Machine-learning estimates, not calculations

Calculations on the tetragonal Nb5Se4(110)/hexagonal molybdenum phosphide (10-10) interface with estimated r²SCAN+rVV10 yield a work of separation of 1.53 J/m2.

Calculations on niobium(110) on pseudobrookite-structured tantalum(V) nitride (011) with estimated r²SCAN+rVV10 (remark: this method failed its lab check) yield a work of separation of 2.76 J/m2.

With estimated r²SCAN+rVV10, we obtain for the hexagonal titanium(0001)/silica(101) (P41212) interface (remark: this method failed a lab check: work of separation) a work of separation of 3.32 J/m2.

Calculations on Fm-3m YB12(111) on R-3 ZnTiO3(0001) with estimated r²SCAN+rVV10 (remark: this method failed a lab check: work of separation) yield a work of separation of 1.34 J/m2.